Estimates from a network trained on simulations for known or invented materials

Q: What does ML-r2SCAN with hybrid band edges give for InP covered by a-Ge₀.₇Si₀.₃O₂ (remark: a learned potential made the glass; this method failed a lab check)?
A: The conduction band offset E_c(Ge₀.₇Si₀.₃O₂) − E_c(InP) is 2.2 eV.